Calculated results with some random noise added

According to approximate HSE06, F in place of one O atom next to a vacancy on the O site in α-Al2O3 has a binding energy (positive if they attract) (F_O(-1) + v_O(0) → F_O–v_O(-1)) of 1.35 eV.

According to approximate HSE06, a S atom occupying an As site next to Se at an As site in zinc-blende GaAs (remark: the host may rearrange around S_As–Se_As(0)) has a binding energy (positive if they attract) (between neutral defects) of 0.28 eV.